crystal; space group; functional; plasma frequency [eV]
Zr48Si15As; P1; ML-r2SCAN; 1.5
SrPd4Bi2; R-3m; ML-r2SCAN; 4.4